Estimates, from a fitted model

Columns: ML-estimated electrical resistivity [μΩ-cm]; ML-estimated highest phonon frequency [cm⁻¹]
La1 Lu13 | 75 142
LiIr2O6 (space group Fd-3m) | 170 748
Mn1.13Sb0.9As0.1 | 200 232
Al1 C1 Fe2 | 80 645
Mn4Au | 59 253
As2 Ca1 | 90 248
Fe3 Ni1 Pt1 | 22 284
C1 Co1 Mn3 | 110 647
Ni3 S2 Si2 | 51 452
ZrPt0.95Ir0.05Ge | 527 262
B3 Ce1 (space group #221) | 49 940
C1 Ge1 Zr2 (space group #194) | 37 556
La1 Ni1 Tl1 | 120 180
Eu1 Fe4 K1 P4 (space group #123) | 120 432
Sm6Zn2Fe | 170 158
Bi3 Hf5 Zn1 | 110 222
Ca2Ni | 25 213
V6 Zn7 | 31 261
As2 Ba1 Co1 Fe1 | 120 278
Be1 I1 Pd2 (space group #139) | 36 466
Ba1 P2 Ru2 (space group #139) | 50 412
Nd0.9Ce0.1 | 100 129
Se11 Ta9 | 370 262
LiTmGe | 90 324